Estimates for ideal, clean interfaces

[ML-estimated r2SCAN+rVV10] monoclinic HfZrO₄ (001) [ferroelectric hafnia (100)]/TeO₃ (011̄2): ideal work of separation = 3 J/m^2
[ML-estimated r2SCAN+rVV10] CoGe (001)/AlSb (110) (remark: this method failed a lab check: work of separation): ideal work of separation = 2.1 J/m^2
[ML-estimated r2SCAN+rVV10] NdGa₂ (101̄2)/AuBr (001) (remark: this method failed a lab check: work of separation): ideal work of separation = 1.6 J/m^2
[ML-estimated r2SCAN+rVV10] Pnma CaH2(001) on Immm Na2PtO2(011): ideal work of separation = 0.6 J/m^2